Si on Mn's site in MnAs2Te4 (C2/m) was studied in ML-HSE (remark: further charges may be stable), where its charge-state transition level (1+/0) referenced to the VBM equals 0.57 eV. Within ML-r2SCAN+rVV10, cubic FeNi<sub>3</sub>(100) deposited on orthorhombic BaZnOS(010) (remark: this method failed a lab check) is found to have a W<sub>sep</sub> of 1.41 J m⁻². Hf<sub>2</sub>VPO<sub>8</sub> (P-1) was studied in ML-r2SCAN+U, where its B<sub>0</sub> equals 192 GPa. Within ML-r2SCAN+rVV10 with HSE06 band edges, the rhombohedral CrGeTe<sub>3</sub>(0001)/cubic Si(111) interface is found to have a valence band offset ΔE<sub>v</sub> (positive if lower in Si) of 0.15 eV.